crystal; space group; theory; constringence
ZrAuIn; F-43m; ML-r²SCAN shifted to the HSE06 gap; 7.8
Rb14Ca7TlAg7I37; Cmc21; ML-r²SCAN+rVV10 shifted to the HSE06 gap; 9.0